Surrogate-model predictions

With estimated r2SCAN+rVV10, we obtain for Al(001)/tugarinovite-type MoO2(010) (remark: this method has passed no lab check, and failed one on pairs that react) a work of separation of 2.64 J/m².

Calculations on Ibam Ba2ZnSb2(010) on Fm-3m NaF(100) with estimated r2SCAN+rVV10 yield a work of separation of 0.38 J/m².

Calculations on the orthorhombic HfGe2(010)/cubic Ar(111) interface with estimated r2SCAN+rVV10 (remark: this method failed a lab check: work of separation) yield a work of separation of 0.23 J/m².

Calculations on Fd-3m MgAl2O4(111) on Cm ScAl3N4(010) [wurtzite (11-20)] with estimated r2SCAN+rVV10 yield a work of separation of 2.42 J/m².

With estimated r2SCAN+rVV10, we obtain for Cmmm Ta5B6(010) on P63/mmc K3Bi(0001) (remark: this method failed a lab check: work of separation) a work of separation of 0.91 J/m².

With estimated r2SCAN+rVV10, we obtain for the cubic TmTl(111)/tetragonal Ti5Se4(110) interface a work of separation of 1.42 J/m².

With estimated r2SCAN+rVV10, we obtain for the monoclinic Nb6C5(11-1)/cubic ZrB12(111) interface a work of separation of 4.08 J/m².

With estimated r2SCAN+rVV10, we obtain for P63/mmc Mg(10-11) on P4/mmm PdHg(110) a work of separation of 2.15 J/m².

With estimated r2SCAN+rVV10, we obtain for the cubic NdTe(100)/tetragonal CdZnTe2(001) [zincblende (100)] interface (remark: this method failed a lab check: work of separation) a work of separation of 0.86 J/m².

With estimated r2SCAN+rVV10, we obtain for R-3m CaGa2As2(10-14) on Imm2 SrSi6N8(010) a work of separation of 1.08 J/m².

With estimated r2SCAN+rVV10, we obtain for P-3m1 MgAl2C2(0001) on Cmcm BaPdS2(010) a work of separation of 0.92 J/m².

With estimated r2SCAN+rVV10, we obtain for the hexagonal Ho(10-10)/cubic V(110) interface a work of separation of 3.26 J/m².

With estimated r2SCAN+rVV10, we obtain for the tetragonal CuAl2(101)/tetragonal MgSb2O6(100) interface (remark: this method failed a lab check: work of separation) a work of separation of 2.83 J/m².

With estimated r2SCAN+rVV10, we obtain for the cubic NdTe(100)/cubic CdSe(110) interface (remark: this method failed a lab check: work of separation) a work of separation of 0.74 J/m².

With estimated r2SCAN+rVV10, we obtain for the rhombohedral MoS2(0001)/hexagonal Li3P(0001) interface a work of separation of 0.38 J/m².

With estimated r2SCAN+rVV10, we obtain for CuZn(110) on B-ended NbB2(0001) (aluminium diboride structure) (remark: this method has passed no lab check, and failed one on pairs that react) a work of separation of 2.8 J/m².

Calculations on the cubic SrMg(110)/tetragonal ZnCN2(110) interface with estimated r2SCAN+rVV10 (remark: this method failed a lab check: work of separation) yield a work of separation of 1.12 J/m².

Calculations on the hexagonal YGa2(10-11)/trigonal Sc2C(01-11) interface with estimated r2SCAN+rVV10 yield a work of separation of 2 J/m².

With estimated r2SCAN+rVV10, we obtain for I4/mcm Hf2Ge(211) on I-4 Zr3Te(110) a work of separation of 3.65 J/m².

With estimated r2SCAN+rVV10, we obtain for Fm-3m Cu(100) on P42/mnm ZnSb2O6(100) (remark: this method failed a lab check: work of separation) a work of separation of 1.7 J/m².

With estimated r2SCAN+rVV10, we obtain for Fm-3m Co2MnSi(110) on P4mm BaTiO3(100) (remark: this method failed a lab check: work of separation) a work of separation of 1.44 J/m².

With estimated r2SCAN+rVV10, we obtain for P4/mmm FePd(101) on P63/m PrBr3(11-20) (remark: this method failed a lab check: work of separation) a work of separation of 0.53 J/m².

With estimated r2SCAN+rVV10, we obtain for P6/mmm TaB2(10-11) on Pm-3m PrCd(110) a work of separation of 2.48 J/m².

With estimated r2SCAN+rVV10, we obtain for the cubic LiF(100)/orthorhombic GeS(100) interface a work of separation of 0.32 J/m².

Calculations on the tetragonal TiAl(001)/monoclinic BiSe2(100) interface with estimated r2SCAN+rVV10 (remark: this method failed a lab check: work of separation) yield a work of separation of 3.81 J/m².

Calculations on Fm-3m CaS(100) on Cmcm BaZnOS(010) with estimated r2SCAN+rVV10 yield a work of separation of 0.51 J/m².

Calculations on the orthorhombic TaNi3(100)/orthorhombic Li3PO4(100) interface with estimated r2SCAN+rVV10 (remark: this method failed a lab check: work of separation) yield a work of separation of 1.05 J/m².

Calculations on the cubic NdCd(100)/cubic Yb(100) interface with estimated r2SCAN+rVV10 yield a work of separation of 1.98 J/m².

With estimated r2SCAN+rVV10, we obtain for P-6m2 MoC(10-10) on Pnma PdSi(111) a work of separation of 3.25 J/m².

Calculations on the hexagonal Sc5Ge3(10-10)/hexagonal Ti(0001) interface with estimated r2SCAN+rVV10 yield a work of separation of 3.6 J/m².

Calculations on the cubic LaSn3(111)/cubic Ba3SnO(111) interface with estimated r2SCAN+rVV10 yield a work of separation of 1.38 J/m².

Calculations on the orthorhombic Ni2Ge(001)/cubic Li(110) interface with estimated r2SCAN+rVV10 yield a work of separation of 2.44 J/m².